- amorphous La51Ti49 oxynitride with 28% N: ML-r2SCAN+rVV10 (remark: a learned potential made the glass) gravimetric density 5.36 g cm⁻³
- amorphous Al54Si39Pb7 oxide: ML-r2SCAN+rVV10 (remark: a learned potential made the glass) gravimetric density 3.16 g cm⁻³